Estimates, from a fitted model

# ML-estimated modulus of elasticity [GPa]
Ta5.34Si2.66S0.02: 320
Im-3m LaSSb: 91
Si0.22Ge0.78: 128
Ag2Ru3: 213
PrC2S2: 61
In0.83Al0.17B2: 183
Ti0.46Al0.54N: 435
Fe2Zr3: 109
P6/mmm B4CePd: 290
HfS1.51Te0.49: 57
Pm-3n Mo1.9Ir2.1: 437
LiBrO3: 48.0
Ta4.93Pb3.07O0.02: 122
LaY0.9Dy0.1Co10: 123
Ba3Se7Zr2: 65
CrGe3Ho: 145
Ta0.43Ti0.36V0.21Ni0.2Sn0.8: 179
AlHgPd2: 99
H12N2RbTl3: 17.0
Sr4.7Ca0.3Sn: 22.4
K3LaO7Si2: 84
Al4Fe2S: 182
Zr2.68Ni2Sn0.32: 145
Ga0.4Nd1.6Si2O7: 150
Ba0.42Ni4Sb7.32Sn4.68: 111
Hf0.6Ti0.4B2: 558
AlCu2Mn2: 134
Ho2O7Zr2: 234
Ru3AlC2: 266
TiRhSb: 155
Ti0.91Zn0.09: 124
Ru0.33Cr0.2156Pd0.0044Al0.45: 241